A fitted model's guesses for possibly hypothetical materials (not simulated directly)

When Sr2SiSn2GeIr2 (Pmmn, no. 59) is calculated with ML-r²SCAN, the electron-phonon resistivity at 300 K is 34.7 μΩ·cm.